Predictions of a model fitted to DFT for materials that may not exist (not calculations):

Compound	Space group	Functional	Remark	Result
Hf14SnWO32(010) slab	P1	ML-r2SCAN	-	surface energy per unit area 1.3 J m⁻²
film of niobium trialuminide on silicon(111), with segregated Ir	-	ML-r2SCAN	-	areal energy density of the interface 0.6 J m⁻²
HfNbIn2(115) slab	P4/mmm	ML-r2SCAN	-	surface energy per unit area 1.4 J m⁻²
Sr3GeRh2(312) slab	C2/m	ML-r2SCAN+rVV10	-	surface energy per unit area 0.6 J m⁻²
LiAl2(OH)6Cl (lithium aluminum layered double hydroxide chloride)	F222	ML-HSE06	-	ε∞ 2.3
film of WIr on Ga2AsSb(110)	-	ML-r2SCAN with HSE06 band edges	this method failed a lab check	electron Schottky barrier 0.1 eV
ErS on Ga2AsP(001)	-	ML-r2SCAN	-	areal energy density of the interface 0.2 J m⁻²
Ti3WN4	I-43m	ML-r2SCAN	-	formation energy per atom -1.5 eV per atom